Output of a DFT surrogate for possibly hypothetical materials (not first-principles results):

| Compound | Symmetry | Case | Theory | Ionization potential [eV] |
|---|---|---|---|---|
| Sn$_{2}$SiO$_{6}$ | P2$_{1}$/c | (10-1) face, from the bulk band edges | ML-r2SCAN | 8.2 |
| C$_{12}$H$_{15}$NO$_{5}$S | P2$_{1}$ | (100) face, from the bulk band edges | ML-HSE06 | 6.3 |
| KLuMnS$_{3}$ | Cmcm | (001) face, from the bulk band edges | ML-HSE06 | 5.7 |
| Ca$_{2}$ScTaO$_{6}$ | P1 | (1-10) face, from the bulk band edges | ML-r2SCAN | 6.2 |